## a-Sc-Si-La-Ta-O-N (cation ratio Sc:Si:La:Ta = 46:30:12:12, N/(N+O) = 0.48)
ML-r2SCAN+rVV10 results
remark: a learned potential made the glass
per-atom formation energy: -2.53 eV/atom

## a-La<sub>0.42</sub>Al<sub>0.37</sub>Ta<sub>0.21</sub>O<sub>x</sub>
ML-r2SCAN+rVV10 results
remark: a learned potential made the glass
per-atom formation energy: -3.46 eV/atom

## amorphous Ge33Al15Se52
ML-r2SCAN+rVV10 results
remark: a learned potential made the glass
per-atom formation energy: -0.39 eV/atom

## a-Sb–B–N (80 at.% Sb, 6 at.% B and 14 at.% N, 2.429 g/cm3)
ML-r2SCAN+rVV10 results
remark: a learned potential made the glass
per-atom formation energy: 0.19 eV/atom